The numbers that follow are not calculations or measurements: all are machine-learned estimates of what the specified method would give. Some random noise has been added.

The surrogate r2SCAN functional places the dopant segregation energy for the Al interstitial at the interface that Si(001) forms with TaSn2 (remark: an idealized interface) at -2.7 eV.
If surrogate r2SCAN is used for one W atom in an interstitial position at the interface that Si(111) forms with V3Pt (remark: an idealized interface), the resulting interface segregation energy is -2.39 eV.
When interstitial C at the plane of contact between HfGe and Si(111) (remark: an idealized interface) is treated with surrogate r2SCAN, the best-site segregation energy (interface minus semiconductor interior) is about -2.5 eV.
In the surrogate r2SCAN description of an extra Cr atom between lattice sites at the boundary between Ge(111) and a film of La5Si3 (remark: an idealized interface), the segregation energy per dopant atom is -2.04 eV.
The table lists the surrogate r2SCAN interface segregation energy for the YSi/Ge(001) heterointerface hosting Sb on the Ge sublattice (remark: an idealized interface) as -1.4 eV.
Surrogate r2SCAN predicts the dopant segregation energy (best interface site relative to the semiconductor interior, negative if the interface is preferred) for S at an interstitial site at the buried interface of amorphous Ca0.8Ge0.2O1.2-covered SiGe(001) (remark: an idealized interface; a learned potential made the glass) to be about -2.4 eV.
Surrogate r2SCAN | one Ta atom in an interstitial position at the interface of Ru2Si (Co2Si type) on SiGe(110) (remark: an idealized interface) | segregation energy (energy change on moving the dopant from inside the semiconductor to its most stable interface site) | about -2.2 eV
For an interstitial Zn atom sitting between the amorphous La2O3 film and the Ge(001) surface (remark: an idealized interface; a learned potential made the glass), the segregation energy at the surrogate r2SCAN level of theory is -2.3 eV.
Note that the surrogate r2SCAN segregation energy per dopant atom for the In-on-Si substitution at the boundary between SiGe(001) and a film of HfSi (remark: an idealized interface) is about -0.6 eV.
